ML-r2SCAN+U predicts that MnAs2O4 (space group C2) has a shear modulus of elasticity of 12 GPa. ML-HSE06 predicts that La2Si4O11 (space group P31c) has an estimated VBM–CBM gap of 6.5 eV. ML-r²SCAN gives melt-quenched amorphous hafnium yttrium oxynitride (Hf0.53Y0.47O0.846N0.613) (remark: a learned potential made the glass) an εs of 22. ML-r2SCAN+rVV10 gives the (101) surface plane of chalcopyrite BeGeP2 (from the bulk band edges) an ionization potential of 5.0 eV. ML-r2SCAN+rVV10 predicts that HfSe2 monolayer contacted by 1T-TaSe2 has a work per unit area to rigidly separate the interface of 0.3 J/m^2. ML-r2SCAN with HSE06 band edges gives LaRh2 on 6H-SiC(000-1) (remark: this method failed a lab check) an n-type SBH of 1.1 eV. ML-RPBE predicts that the (0001) surface plane of CsPb (space group R-3m) has a CO adsorption energy (RPBE) of -0.1 eV. ML-r2SCAN with hybrid band edges predicts that the a-In0.5Zn0.5O0.91N0.23/4H-SiC interface (remark: a learned potential made the glass; this method failed a lab check) has an electron barrier height of -1.8 eV. ML-HSE06 + SOC predicts that In0.1875Ga0.8125As0.3125Sb0.6875/In0.5Ga0.5As0.875P0.125 on GaSb(110) (remark: this method failed a lab check) has a valence band lineup (In0.1875Ga0.8125As0.3125Sb0.6875 measured from In0.5Ga0.5As0.875P0.125) of 0.4 eV. ML-r²SCAN gives BeAlBSe4 (space group P312) a high-frequency dielectric constant ε∞ (r2SCAN) of 5.9. ML-r²SCAN gives the amorphous SiO2/HfO2 interface modified by a layer of aluminum oxide (remark: a learned potential made the glass; this method failed a lab check; the HfO2 is largely crystalline) a Vth shift of 0.20 V. ML-r²SCAN predicts that NiPtSe2 (space group P21/m) has a resistivity ρ at 300 K of 38 uOhm cm. ML-HSE06 predicts that melt-quenched amorphous Si–As–Te (3 at.% Si, 41 at.% As and 56 at.% Te) (remark: a learned potential made the glass) has an estimated Eg (without band tails) of 1.4 eV. ML-r²SCAN predicts that Zr3Cd2Al4 (space group P-3m1) has an estimated VBM–CBM gap of 0.0 eV. ML-r²SCAN gives Ga in the Ag matrix (T = 650 K) a grain-boundary segregation free energy ΔG_seg of -0.2 eV. ML-r2SCAN+U+rVV10 predicts that the (001) surface plane of CoSiO3 (space group Pmma) has an ionization potential of 6.4 eV. ML-r2SCAN+rVV10 gives melt-quenched amorphous La–Ge–Te–Se (16 at.% La, 36 at.% Ge, 22 at.% Te and 26 at.% Se) (remark: a learned potential made the glass) a mass per unit volume of 5.4 g/cm^3. ML-r2SCAN+rVV10 with HSE06 band edges predicts that SrHCl(001) on an YF3(010) substrate, lattice match 2 has a valence band lineup (SrHCl measured from YF3) of 4.1 eV. ML-r²SCAN gives La2RhAl7 (space group P-4m2) an E_form of -0.6 eV atom⁻¹. ML-r2SCAN+rVV10 predicts that BL TaMoTe4 (remark: this method failed a lab check) has a reversible work of separation per unit interface area of 0.37 J/m^2. ML-r²SCAN gives Ca3Cu6SeS2O18 (space group Imm2) an estimated VBM–CBM gap of 1.1 eV. ML-r²SCAN predicts that Zr4TaC5 (space group P42/mmc) has a resistivity ρ at 300 K of 24 uOhm cm. ML-r2SCAN with HSE06 band edges predicts that Nb5Te4 on 4H-SiC(0001) (remark: this method failed a lab check) has an n-type SBH of 0.8 eV. ML-r²SCAN predicts that Li3Sn13Pt3Au6 (space group R-3m) has an E_form of -0.3 eV atom⁻¹.